Output of a DFT surrogate for possibly hypothetical materials (not simulated directly).

Calculations on the cubic YZn(111)/tetragonal Ba2SnO4(001) interface with ML-r2SCAN+rVV10 (remark: this method failed a lab check) yield an ideal work of separation (W_sep) of 1.33 J/m².
Calculations on AlGaAs2(001) covered by ScRh3 with ML-DFT-r2SCAN yield an interface energy per unit area of -0.04 J/m².
With ML-DFT-r2SCAN, we obtain for orthorhombic LaCoAg intermetallic (Cmcm) a K0 of 62 GPa.
Calculations on rhombohedral InMg2SbO6 (R3) with ML-DFT-r2SCAN yield a mh of 4.7 m_0.
With ML-DFT-r2SCAN, we obtain for amorphous SiO2/HfO2 with an oxide layer of 75% Te and 25% P (remark: a learned potential made the glass; this method failed a lab check; the HfO2 is largely crystalline) a threshold-voltage change (ΔVTH) of -0.915 V.
Calculations on trigonal ordered Na1.5Li4.5TeO2 (P-3m1) with ML-GW (G0W0 from r2SCAN) yield a predicted Eg of 4.10 eV.
With ML-r2SCAN+rVV10 with HSE06 band edges, we obtain for an Ir(100) contact to monolayer phosphorene (remark: this method failed a lab check) an n-type Schottky barrier height of 0.28 eV.
With ML-DFT-r2SCAN, we obtain for hexagonal Ti12Ta6Sn5N12Sb4 (P-62m) a predicted Eg of 0.00 eV.